Task: estimate the ML-DFT (r2SCAN) result for CaSc3O3N (Pm-3m).
Answer: ΔE<sub>f</sub> -2.9 eV per atom

Q: What does ML-r2SCAN+rVV10 give for the K<sub>2</sub>BiNbS<sub>4</sub>(001) surface (Fddd)?
A: The ionization potential is 4.4 eV.

Task: estimate the ML-DFT (r2SCAN) result for Sn<sub>4</sub>PtO<sub>5</sub> (P2/m) (remark: without LO-TO splitting).
Answer: maximum zone-center phonon frequency (no LO-TO splitting) 639 cm⁻¹

Task: estimate the ML-DFT (r2SCAN) result for LaY<sub>3</sub>MgSc<sub>8</sub>Zn<sub>3</sub> (P4/mmm).
Answer: predicted bandgap 0.0 eV

Q: What does ML-r2SCAN+rVV10 with HSE06 band edges give for monolayer GaTe on Zn(10-10) (remark: this method failed a lab check)?
A: The n-type SBH is 0.7 eV.

Q: What does ML-r2SCAN with HSE06 band edges give for La on Ba's site in Ba3MgAs2O9 (P63/mmc) (in the growth that favours it most) (remark: further charges may be stable)?
A: The formation energy (E<sub>F</sub> = E<sub>g</sub>/2) is 0.2 eV.

Q: What does ML-DFT (r2SCAN) give for the a-SiO<sub>2</sub>/a-HfO<sub>2</sub> interface with W–Ge oxide interlayer (cation ratio 75:25) (remark: a learned potential made the glass; this method failed a lab check; the HfO2 is largely crystalline)?
A: The V<sub>t</sub> shift is -0.19 V.

Q: What does ML-HSE06 with spin–orbit coupling give for Hg0.3125Mg0.6875Se0.1875Te0.8125/Hg0.5625Cd0.4375Te on CdTe(001) (remark: this method failed a lab check)?
A: The VBO (first layer relative to the second layer) is -0.5 eV.

Task: estimate the ML model of a dielectric-dependent hybrid with spin–orbit coupling result for β-Al1.25Ga0.75O3/β-Al1.25In0.25Ga0.5O3 on β-Al0.5In0.5GaO3(−201) (remark: this method failed a lab check).
Answer: CBO (second layer relative to the first layer) -0.2 eV

Task: estimate the ML-DFT (r2SCAN) result for Cd2SnO4 (P4122).
Answer: predicted bandgap 1.3 eV

Q: What does ML-r2SCAN+rVV10 give for amorphous 72ZrO<sub>2</sub>–28MgO (mol%) (remark: a learned potential made the glass)?
A: The mass density (ρ) is 5.0 g/cm³.

Task: estimate the ML-r2SCAN with HSE06's shift result for amorphous Zn48Ag3Te49 (remark: a learned potential made the glass; this method failed a lab check).
Answer: predicted optical band gap E<sub>g</sub> from the Tauc plot 1.6 eV

Q: What does ML-DFT (r2SCAN) give for VW<sub>5</sub>Mo<sub>2</sub> (I4/mmm)?
A: The predicted bandgap is 0.0 eV.

Task: estimate the ML-r2SCAN+rVV10 on a learned potential's paths result for S migration by the interstitial mechanism in TlIn5S6 (P21/m) (path: the easiest).
Answer: activation energy for migration 1.4 eV

Q: What does ML-DFT (r2SCAN) give for amorphous Y<sub>0.74</sub>Si<sub>0.26</sub>O<sub>1.247</sub>N<sub>0.255</sub> (remark: a learned potential made the glass)?
A: The formation energy per atom (ΔE<sub>f</sub>) is -3.2 eV per atom.

Task: estimate the ML-DFT (r2SCAN) result for Ta as a dilute alloying solute in ruthenium metal (P6<sub>3</sub>/mmc).
Answer: ΔH<sub>sol</sub> (elemental solute reference) -0.7 eV